AlMnCr2 (F-43m) by ML-DFT (r2SCAN) -> states at Fermi level with spin-orbit coupling 0.601 per eV per atom
ScPS4 (P21/c) by ML-r2SCAN+rVV10 -> predicted least direct gap slope with log volume 0.79 eV
C26H10F2P4Se2 (P-1) by ML-r2SCAN+rVV10 shifted to the HSE06 gap -> predicted onset above band gap 0.092 eV
V8Al9Ta4La6Ge3 (P-1) by ML-DFT (r2SCAN) -> resistivity times mean free path 40.0 ×10⁻¹⁶ Ω m²
Ti2ZrHf3As12 (P-43m) by ML-DFT (r2SCAN) -> predicted band gap with spin-orbit coupling 0.00 eV
In0.5Ga0.5As/GaAs on GaAs(001) by ML-HSE06 with spin–orbit coupling -> predicted first layer's gap 0.77 eV
NiLi2SiO4 (Pc) by ML-DFT (r2SCAN) -> largest longitudinal d 8.8 pC/N
Ga2O2CN2 (P-3m1) by ML-DFT (r2SCAN) -> vibrational free energy (100 K) 94.4 meV/atom
ZnBeSe2 (Pmc21) by ML-DFT (r2SCAN) -> widest phonon gap 152 cm-1
Ni4Sr3P4 (Pmmm) by ML-DFT (r2SCAN) -> permittivity at 633 nm (ε1) 0.3
Rb2GeSe3 (P-1) by ML-DFT (r2SCAN) -> vibrational free energy (100 K) 11.2 meV/atom
C19H16BrNPd (P21) by ML-r2SCAN+rVV10 shifted to the HSE06 gap -> direct absorption at 589 nm 0.0 per μm
AlGa3Sb4 (P-43m) by ML-hybrid DFT (HSE06) -> electronic polarisability 41.9 Å³ per formula unit
Ni3S4 (R-3m) by ML-r2SCAN+rVV10 -> absorption of a small sphere in water (400 to 700 nm) 20.6 μm²/μm³
WC (Fd-3m) by ML-DFT (r2SCAN) -> vibrational free energy (50 K) 74.0 meV/atom
PaVBr6 (P-31m) by ML-r2SCAN+U+rVV10 -> distance to the next valence band of its spin 0.453 eV